Machine-learning estimates, not calculations

Crystal & Functional & Remark & Work of separation W$_{sep}$ [J/m^2] \\
\hline
Pnnm Pd2B(101) on Pm-3m YbIn(110) & ML-estimated r2SCAN+rVV10 & - & 3.14 \\
P6$_{3}$/mmc Ti$_{2}$InN(0001) grown on C2/m Ga$_{4}$GeO$_{8}$(001) & ML-estimated r2SCAN+rVV10 & this method failed a lab check: work of separation & 4.37 \\
P6$_{3}$/mcm Hf$_{5}$Ge$_{3}$(10$\bar{1}$0) grown on Pm$\bar{3}$m TiRe(110) & ML-estimated r2SCAN+rVV10 & - & 4.98 \\
P6$_{3}$/mmc Nb$_{2}$GaC(0001) grown on Pm$\bar{3}$m SrHg(111) & ML-estimated r2SCAN+rVV10 & - & 2.38 \\
Pm$\bar{3}$m Ti$_{3}$AlN(110) grown on Cmme Pb$_{2}$OClF(010) & ML-estimated r2SCAN+rVV10 & this method failed a lab check: work of separation & 1.4 \\
Pm$\bar{3}$m CoAl(100) grown on Pm$\bar{3}$m YPd$_{3}$(110) & ML-estimated r2SCAN+rVV10 & - & 4.23 \\
Fm$\bar{3}$m Ag(100) grown on P2$_{1}$/m TaS$_{3}$(10$\bar{2}$) & ML-estimated r2SCAN+rVV10 & - & 0.59 \\
Cmcm Y$_{3}$Ge$_{4}$(001) grown on P6/mmm YSi$_{2}$(11$\bar{2}$0) & ML-estimated r2SCAN+rVV10 & - & 1.71 \\
Im-3m K(100) on Im-3m Cr(100) & ML-estimated r2SCAN+rVV10 & - & 0.62 \\
I4$_{1}$/amd ScPO$_{4}$(100) grown on Ibam SiSe$_{2}$(100) & ML-estimated r2SCAN+rVV10 & - & 0.17 \\
P6$_{3}$/mmc CrSb(10$\bar{1}$0) grown on Pnma Co$_{2}$Si(101) & ML-estimated r2SCAN+rVV10 & - & 2.8 \\
Fm$\bar{3}$m HfB$_{12}$(111) grown on Fm$\bar{3}$m PbSe(111) & ML-estimated r2SCAN+rVV10 & this method failed a lab check: work of separation & 0.68 \\